## MgPt4P6 in C2/c
ML-r2SCAN results
formation energy: -0.76 eV/atom